# Estimates from a network trained on simulations for materials that may not exist (not first-principles results)

ML-r2SCAN gives amorphous Co₈₄Si₉Zr₇ (remark: a learned potential made the glass) a material density of 8.3 g cm⁻³.